Approximate values from a learned model for known or invented materials (not first-principles results)

Within ML-r2SCAN+rVV10 shifted to the HSE06 gap, SrBi2S4 (Pnma) is found to have a birefringence at 589 nm of 0.224.
Within ML-r²SCAN, Cu8GaP2 (C2/m) is found to have a Young's modulus of 113 GPa.
Within ML-r²SCAN, K3ReO2(CBr)4 (Cmm2) is found to have a mean sound speed of 1.57 km/s.
Within ML-r2SCAN+rVV10, a lead(111)/platinum silicide (111) (MnP structure) stack (remark: this method failed a lab check) is found to have a work of adhesion (at most twice the metal's surface energy) of 0.93 J/m².
Co4RhZn5 (P4/mmm) was studied in ML-r²SCAN, where its states at the Fermi level equals 0.523 per eV per atom.
Rb3LiH12N12Cl2 (R-3m) was studied in ML-r²SCAN, where its Poisson ratio equals 0.289.
YAl2O4Br (P4/mmm) was studied in ML-r²SCAN, where its predicted least direct gap equals 4.65 eV.
Within ML-r2SCAN+rVV10, Y2BiTe (R3m) is found to have a states at Fermi level with spin-orbit coupling of 0.462 per eV per atom.
Within ML-r2SCAN+rVV10, KTl2Te6O3 (P21/m) is found to have an interband ε2 (0.75 eV) of 5.4.
Within ML-r2SCAN+U, MgMnV4O12 (C2) is found to have a minimum lattice thermal conductivity of 1.08 W/(m K).
Within ML-r²SCAN, Sc3C4 (P4/mnc) is found to have a mean phonon frequency of 439 cm-1.
Within ML-r²SCAN, V2CoIr3 (P4/mmm) is found to have a Young's modulus of 366 GPa.
Within ML-r²SCAN, HfAu6Zn6 (P6/mmm) is found to have a cohesive energy of 3.01 eV/atom.
Within ML-r²SCAN, YbZrC (C2/m) is found to have a permittivity at 633 nm (ε1) of 0.4.
Ta3V3MoSe14 (R3) was studied in ML-r²SCAN, where its sunlight absorbed by an opaque piece equals 64.9 %.
MgCd2HgGe9S19 (Pnma) was studied in ML-r²SCAN, where its Debye temperature of the mean phonon frequency equals 409 K.